Rough figures, taken from calculations and perturbed at random

We ran approximate HSE06 on substitutional Ti on the Hf site with Sr on the Hf sublattice as its nearest neighbour in polar orthorhombic HfO2 (remark: the host may rearrange around Sr_Hf–Ti_Hf(0)) and found that its binding energy (positive if they attract) (between neutral defects) is 0.67 eV.